These calculated values have been blurred a little, so none is exact.

We report the approximate r²SCAN (VASP, relaxed) E_seg (bulk → site) for the P_Si defect coordinated to 3 Ge and 1 Si at site 1 in plane 3 of Si0.5Ge0.5/a-Ti0.50(Si,Ge)0.50 junction sample 7 as about -0.52 eV.
For the E_seg (bulk → site) of a-Ti0.33Si0.67/Si contact sample #1 with Si-site B in the film (site #12, neighbors 4 × Ti, 4 × Si), approximate HSE06 with spin–orbit coupling yields -0.9 eV.
We report the approximate r²SCAN (VASP, unrelaxed, k points: 2) E_seg (bulk → site) for Ga for Si in plane 2 (site 2, with 4 Si as neighbours) at a contact of amorphous Ti0.33Si0.67 on Si, sample 4 as -0.47 eV.
For sample 1 of the contact of amorphous Ni0.50Si0.50 on silicon with Si replaced by As at plane 4, site 1 (4 Si neighbours), the E_seg (bulk → site) expected from approximate HSE06 with spin–orbit coupling is about -0.61 eV.
With the approximate HSE06 with spin–orbit coupling functional, the E_seg (bulk → site) for the As dopant occupying Si site 8 in the amorphous Ti0.50Si0.50 contact film on Si (wide sample 4, neighboring atoms: 4 Ti and 5 Si) works out to about -1.01 eV.
In this work, the E_seg (bulk → site) for P at film void site 2 (neighbors Zr ×3, Si ×3) in a-Zr0.50Si0.50/Si contact stack sample #2 at the approximate HSE06 (VASP, unrelaxed) level is -0.25 eV.
Approximate r²SCAN (Ansatz, on VASP's structure, cutoff ev: 520) E_seg (bulk → site) for a-Ni0.50Ge0.50/Ge contact sample #3 with Ge-site Se in the film (site #2, neighbors 2 × Ni, 3 × Ge): about -1.82 eV.
Within the approximate HSE06 with spin–orbit coupling approximation, the E_seg (bulk → site) for a-Ti0.50Si0.50/Si contact sample #1 with Si-site Sb in the film (site #9, neighbors 6 × Ti, 3 × Si) takes the value about 0.10 eV.
The approximate r²SCAN (VASP, relaxed) result for the E_seg (bulk → site) of Ga for Si in plane 4 (site 4, with 4 Si as neighbours) at a contact of amorphous Ti0.33Si0.67 on Si, sample 2 is -0.40 eV.
When sample 1 of the contact of amorphous Pt0.50Si0.50 on silicon with Si replaced by S at plane 1, site 1 (4 Si neighbours) is treated with approximate HSE06 (VASP, unrelaxed), the E_seg (bulk → site) is about -1.30 eV.
At the approximate r²SCAN (Ansatz, on VASP's structure) level, the E_seg (bulk → site) for sample 3 of the contact of amorphous Ni0.50Si0.50 on silicon with Si replaced by As at plane 2, site 1 (4 Si neighbours) is -1.0 eV.
According to approximate r²SCAN (VASP, unrelaxed, k points: 4), the E_seg (bulk → site) for a-Ti0.50Si0.50/Si contact sample #6 with Si-site Al in the film (site #1, neighbors 2 × Ti, 4 × Si) equals -0.90 eV.
Note that the approximate HSE06 with spin–orbit coupling E_seg (bulk → site) for sample 1 of the contact of amorphous Ni0.50Si0.50 on silicon with Si replaced by B at plane 2, site 1 (4 Si neighbours) is about -0.9 eV.
